# Machine-learning estimates

At the ML-HSE06 + SOC level, an InAlAs (50% In)/Si heterostructure (substrate: Si(110)) (remark: this method failed a lab check) shows a valence band offset Ev(In₀.₅Al₀.₅As) − Ev(Si) of 0.45 eV. At the ML-r²SCAN+rVV10 level, La₆GeS₄ (space group Cmcm, no. 63) shows a predicted VBM–CBM gap of 0.00 eV. At the ML-DFT-r2SCAN level, the (100) facet of boron oxyfluoride (BOF) (space group P4/nmm, no. 129) (from the bulk band edges) shows an ionization potential (IP) of 9.61 eV. At the ML-r²SCAN with HSE06's shift level, amorphous Si36Al25Hf21Ta18 oxide (remark: a learned potential made the glass; this method failed a lab check) shows a predicted optical gap E_opt from Tauc extrapolation of 5.26 eV. At the ML-DFT-r2SCAN level, a neutral Ga vacancy in TiGa4C4 (space group P-3m1) (Ga-rich) shows an E_f of 1.88 eV. At the ML-r²SCAN+U level, Ca₅Mo₄O₁₃ (space group P2/m, no. 10) shows an electron effective mass of 3.0 m0. At the ML-DFT-HSE06 level, In5AgSb5IrS16 (space group P-4m2) shows a ΔEf of -0.45 eV atom⁻¹. At the ML-DFT-r2SCAN level, V₅Sn₄ (space group P4₁2₁2, no. 92) shows an intrinsic resistivity at 300 K of 167 μΩ·cm. At the ML-r²SCAN+rVV10 level, Li₂ZnSnTeS₃ (space group Cm, no. 8) (remark: without LO-TO splitting) shows a highest phonon wavenumber at q = 0 (without LO–TO splitting) of 389 1/cm. At the ML-DFT-r2SCAN level, melt-quenched amorphous Ta-Al-Hf-O (cation ratio Ta:Al:Hf = 54:32:14) (remark: a learned potential made the glass) shows an εs of 14.5. According to ML-r²SCAN with HSE06 band edges, N on O's site in CaCo2O4 (space group P21/m) (remark: further charges may be stable) has a transition level ε(0/-1) measured from the VBM of 2.12 eV. At the ML-r²SCAN+rVV10 level, Lu₂TiS₅ (space group C2/c, no. 15) shows a shear modulus μ of 39.9 GPa. At the ML-DFT-r2SCAN level, BaSr₂Bi (space group Cc, no. 9) shows a shear modulus μ of 11.2 GPa. At the ML-DFT-r2SCAN level, TiScPd₂Ni₂Ga₂ (space group P1̄, no. 2) shows an ωp of 3.39 eV. At the ML-r²SCAN with hybrid band edges level, the Zr₀.₇Ga₀.₃O₁.₁₃N₀.₄₈/ML MoTe₂ heterojunction (remark: a learned potential made the glass; this method failed a lab check) shows a CBO (Zr₀.₇Ga₀.₃O₁.₁₃N₀.₄₈ minus MoTe₂) of 1.08 eV. At the ML-r²SCAN+rVV10 level, ordered Y₂Mg₀.₂₅Cd₀.₇₅Se₄ (space group P4̄m2, no. 115) shows an incompressibility of 61 GPa. At the ML-r²SCAN+rVV10 level, Pt₃Sn(111) deposited on Ti-terminated 312 MAX-type Ti₃SiC₂(0001) (remark: this method failed a lab check) shows a work of interfacial separation per unit area of 5.05 J/m2. According to ML-r²SCAN+rVV10, W2Si3 (space group I-4m2) has an incompressibility of 240 GPa. At the ML-r²SCAN+rVV10 level, R3̄m NaHoS₂(0001) with a F4̄3m ZnS(110) overlayer, coincidence cell 4 (remark: this method failed a lab check) shows an interface separation energy of 0.25 J/m2. According to ML-DFT-r2SCAN, a neutral In vacancy in SrIn₂Ge₂O₇·H₂O (space group Aea2, no. 41) (In-rich growth conditions) has an E_f of 4.92 eV. According to ML-r²SCAN+rVV10, the (112̄0) Pd₂Sn₃ surface (space group P6₃/mmc, no. 194) has a workfunction of 4.54 eV. According to ML-DFT-r2SCAN, the (001) SrCuZn₅ surface (space group P4/mmm, no. 123) has a workfunction of 2.36 eV. At the ML-DFT-r2SCAN level, ordered In₀.₅Al₀.₅F₃ (space group Pmm2, no. 25) shows a hole mass of 6.2 m0. At the ML-DFT-r2SCAN level, a single Sn ↔ W site swap in Sn₂WO₄ (space group Pbam, no. 55) (charge: 0) shows an E_f (close antisite pair) of 2.39 eV. At the ML-r²SCAN+rVV10 with HSE06 band edges level, Hf(0001) deposited on molybdite-type MoO₃(100) shows a barrier height ΦBn of 0.45 eV. According to ML-DFT-r2SCAN, TaAg₅In₄ (space group P4/mmm, no. 123) has a shear modulus μ of 23.3 GPa. According to ML-DFT-r2SCAN, HfNbC₂ (space group P6₃/mmc, no. 194) has an incompressibility of 272 GPa. At the ML-DFT-r2SCAN level, Zn4Be3Si3O12S (space group P-43n) shows a static εr of 6.47. At the ML model of a learned potential level, melt-quenched amorphous germanium-antimony-tellurium-selenium (12 at.% Ge, 49 at.% Sb, 20 at.% Te and 19 at.% Se) shows a mass density of 5.69 g/cc. According to ML-DFT-r2SCAN, Fe in the Al matrix (T = 650 K) has a grain-boundary segregation free energy ΔG_seg of -0.35 eV. According to ML-DFT-r2SCAN, Ba₂BiScO₆ (space group Fm3̄m, no. 225) has a predicted VBM–CBM gap of 2.49 eV. According to ML-r²SCAN+rVV10 with HSE06 band edges, a P6₃/mmc Ti₂GaN(0001) contact to P3̄m1 BaMg₂P₂(0001) (remark: this method failed a lab check) has a barrier height ΦBn of -0.03 eV.